Estimates, from a fitted model

# ML-estimated band gap [eV]; ML-estimated Debye temperature Θ_D [K]; ML-estimated atomic volume Ω [Å³]; ML-estimated incompressibility [GPa]
Ba2PrVO6: 3.02 320 16.54 90
KZnCoTe3: 0.71 160 29.5 23.8
SrAg1.96Na0.04O6: 1.72 290 13.79 68
Ho2Cd2Ge2O9: 4.09 380 13.13 130
Ba2MgO6: 3.91 380 14.10 87
KSrAs: 1.02 220 33.7 28.5
CoSn0.06Ge2.94P3: 0.85 460 16.96 97
Bi2Se2.99S0.01: 0.30 180 28.4 40.6
Eu0.04Ba0.96AgSbSe3: 1.53 170 28.3 32.4
Mg0.95Mn0.05Sc2Se4: 2.28 260 24.7 66
Fe3B3As2P4: 0.46 620 12.07 158
K3NbHSF7: 3.42 240 16.79 22.3
Y2SI2O11: 4.62 300 14.49 54
Al0.1Sb0.9TeRh: 0.50 290 21.8 112
AlSiAgSe4: 2.90 230 24.0 41.2
Mn0.6Pb0.4Se2: 0.90 190 24.3 43.1
Cd(Al15Se23)2: 3.17 260 24.7 43.3
Ga3CuO5: 2.88 510 10.79 195
Sr0.72Sn0.28Se: 1.79 230 29.5 44.6
BiVI5O16: 2.76 230 15.31 36.6
NaLa3Ta2S10: 1.80 260 22.5 59
orthorhombic CuSbPbS1.95Se1.05 (Pmn2_1): 1.12 200 23.9 35.9
Tl2Cd3Se4: 1.70 150 27.3 30.2
In0.88Ga0.12As: 0.49 250 27.2 60